According to ML-DFT-r2SCAN, BiN2SbO8 (#15) has a bulk over shear modulus of 2.08.
According to ML-DFT-r2SCAN, La2Mn2Ga4IrPd (#129) has a bulk over shear modulus of 2.31.
According to ML-DFT-r2SCAN, intermetallic ZrIrGa5 (#123) has a bulk over shear modulus of 2.41.
According to ML-DFT-r2SCAN, intermetallic TiFeNiAl (#216) has a bulk over shear modulus of 1.64.
According to ML-DFT-r2SCAN, Ta2Ti6Nb4Ga2Ge3As (#1) has a bulk over shear modulus of 1.90.
According to ML-r²SCAN+U, ScRu(PO4)2 (#11) has a bulk over shear modulus of 1.43.
According to ML-DFT-r2SCAN, InTe2Ru4Pt13Rh9 (#8) has a bulk over shear modulus of 2.54.
At the ML-DFT-r2SCAN level, Na3TiCd2FeO7 (P-1) shows a bulk over shear modulus of 2.04.